Estimates for ideal, clean interfaces

With ML-r²SCAN+rVV10, we obtain for Be(0001) deposited on PdSi(111) (remark: this method has passed no lab check, and failed one on pairs that react) a reversible work per unit area to separate the interface into two free surfaces of 2.34 J/m^2.